| formula | space group | method | result |
|---|---|---|---|
| NiFe2Te3O6 | Cc, #9 | ML-r2SCAN+rVV10, without spin-orbit coupling, averaged at 300 K, over all directions | ⟨m_h*⟩ 2.9 m0 |
| HgTeS3 | P-1, #2 | ML-r2SCAN+rVV10 | valence-band hole effective mass 1.1 m0 |